Machine-learning estimates, not calculations

Formula & Theory & Remark & Separation work [J/m²] \\
\hline
Pt3Ge (101) covered by silver (100) & estimated r2SCAN+rVV10 & - & 2.57 \\
antimony (01-15) covered by tin (100) & estimated r2SCAN+rVV10 & - & 0.61 \\
P63/mmc V2AlC(10-10) on Fm-3m Xe(111) & estimated r2SCAN+rVV10 & this method failed a lab check: work of separation & 0.15 \\
yttrium disilicate (110) covered by platinum (110) & estimated r2SCAN+rVV10 & this method failed a lab check: work of separation & 1.4 \\
Pm-3m VTc(111) on Pm-3m YPt3(111) & estimated r2SCAN+rVV10 & - & 3.92 \\
sodium sulfide (111) covered by Zr5Ge3 (0001) & estimated r2SCAN+rVV10 & this method failed a lab check: work of separation & 1.27 \\
tetragonal barium titanate (110) covered by silver (100) & estimated r2SCAN+rVV10 & this method failed a lab check: work of separation & 0.79 \\
CaGeN2 (100) covered by calcium cyanamide (01-12) & estimated r2SCAN+rVV10 & - & 1.38 \\